Surrogate-model predictions

rhombohedral perovskite lanthanum aluminium oxide, fluorine–chlorine complex (F_i–Cl_O) / ML-estimated HSE06 (remark: shallow levels aren't counted) / (+2/+3) triple donor level above the valence band 0.19 eV
Si2N2O [Cmc21], Ga on N's site next to S on O's site / ML-predicted HSE06 (remark: shallow levels aren't counted) / (-1/0) acceptor level above the valence band 4.09 eV
ordered Hf0.5Zr0.5O2 [Pc], chromium–indium complex (Cr_i–In_Hf), ordered alloy / estimated HSE06 / association energy (> 0 is attractive) for In_Hf⁻¹ + Cr_i⁺⁴ ⇌ (In_Hf-Cr_i)⁺³ 1.14 eV
gallium monoarsenide, indium–fluorine complex (InGa–FAs) / ML-predicted HSE06 (remark: shallow levels aren't counted) / (0/+2) transition level above the valence band 0.6 eV
A-lanthanum sesquioxide, silicon–indium complex (SiLa–InLa) / surrogate HSE06 / association energy (> 0 is attractive) for Fermi level in the middle of the gap 0.33 eV
Si [Fd-3m], Ti migration by the interstitial mechanism, diamond-cubic, charge +2 / ML-r2SCAN / migration barrier 1.56 eV
diamond-cubic carbon, Ba_i migration, q = +2 / ML-predicted r2SCAN / migration barrier 3.14 eV
aluminium nitride, carbon–vacancy complex (C_i–V_Al) / ML-estimated HSE06 / association energy (> 0 is attractive) for V_Al⁺¹ + C_i⁺² ⇌ (V_Al-C_i)⁺³ 4.98 eV